GaAs0.125Sb0.875/In0.25Ga0.75P heterostructure grown on GaAs(001)
functional: ML-HSE06 with spin–orbit coupling
remark: this method failed a lab check
valence band offset ΔEv (positive if lower in In0.25Ga0.75P): 1.39 eV

InAs/GaAs heterostructure grown on InP(110)
functional: ML-HSE06 with spin–orbit coupling
remark: this method failed a lab check
valence band offset ΔEv (positive if lower in GaAs): 0.08 eV

In0.1875Al0.8125P/Al0.625Ga0.375P on GaP(001)
functional: ML-HSE06 with spin–orbit coupling
remark: this method failed a lab check
valence band offset ΔEv (positive if lower in Al0.625Ga0.375P): -0.01 eV

Si0.125Ge0.875/Al0.0625Ga0.9375As0.375P0.625 heterostructure grown on Ge(110)
functional: ML-HSE06 with spin–orbit coupling
remark: this method failed a lab check
valence band offset ΔEv (positive if lower in Al0.0625Ga0.9375As0.375P0.625): 0.74 eV

InP/Al0.875Ga0.125As0.8125Sb0.1875 heterostructure grown on In0.9375Al0.0625As(001)
functional: ML-HSE06 with spin–orbit coupling
remark: this method failed a lab check
valence band offset ΔEv (positive if lower in Al0.875Ga0.125As0.8125Sb0.1875): -0.27 eV

In0.75Al0.25Sb/In0.375Al0.625As0.5Sb0.5 on AlSb(001)
functional: ML-HSE06 with spin–orbit coupling
remark: this method failed a lab check
valence band offset ΔEv (positive if lower in In0.375Al0.625As0.5Sb0.5): 0.55 eV

In0.875Al0.0625Ga0.0625P/In0.625Al0.375As heterostructure grown on InP(001)
functional: ML-HSE06 with spin–orbit coupling
remark: this method failed a lab check
valence band offset ΔEv (positive if lower in In0.625Al0.375As): -0.28 eV

ZnSe/CdS0.5Se0.5 on InP(001)
functional: ML-HSE06 with spin–orbit coupling
remark: this method failed a lab check
valence band offset ΔEv (positive if lower in CdS0.5Se0.5): 0.32 eV

In0.8125Ga0.1875As/Zn0.25Cd0.4375Mg0.3125Se heterostructure grown on InP(110)
functional: ML-HSE06 with spin–orbit coupling
remark: this method failed a lab check
valence band offset ΔEv (positive if lower in Zn0.25Cd0.4375Mg0.3125Se): 1.24 eV

GaSb/In0.5Ga0.5As0.5Sb0.5 on Zn0.125Cd0.875Se(001)
functional: ML-HSE06 with spin–orbit coupling
remark: this method failed a lab check
valence band offset ΔEv (positive if lower in In0.5Ga0.5As0.5Sb0.5): 0.27 eV

In0.1875Ga0.8125As0.25Sb0.75/GaP heterostructure grown on AlP(001)
functional: ML-HSE06 with spin–orbit coupling
remark: this method failed a lab check
valence band offset ΔEv (positive if lower in GaP): 1.61 eV

In0.1875Al0.125Ga0.6875As0.375P0.625/AlAs heterostructure grown on InP(110)
functional: ML-HSE06 with spin–orbit coupling
remark: this method failed a lab check
valence band offset ΔEv (positive if lower in AlAs): 0.28 eV

Al0.0625Ga0.9375P/Al0.8125Ga0.1875As0.125P0.875 heterostructure grown on GaAs(001)
functional: ML-HSE06 with spin–orbit coupling
remark: this method failed a lab check
valence band offset ΔEv (positive if lower in Al0.8125Ga0.1875As0.125P0.875): 0.42 eV

In0.3125Ga0.6875As0.0625Sb0.9375/In0.8125Al0.1875As0.125P0.875 heterostructure grown on ZnS0.375Te0.625(110)
functional: ML-HSE06 with spin–orbit coupling
remark: this method failed a lab check
valence band offset ΔEv (positive if lower in In0.8125Al0.1875As0.125P0.875): 1.49 eV

GaAs0.0625Sb0.9375/In0.375Al0.625As0.375Sb0.625 on GaSb(001)
functional: ML-HSE06 with spin–orbit coupling
remark: this method failed a lab check
valence band offset ΔEv (positive if lower in In0.375Al0.625As0.375Sb0.625): 0.42 eV

GaAs0.75P0.25/In0.375Al0.625As heterostructure grown on GaAs(001)
functional: ML-HSE06 with spin–orbit coupling
remark: this method failed a lab check
valence band offset ΔEv (positive if lower in In0.375Al0.625As): 0.12 eV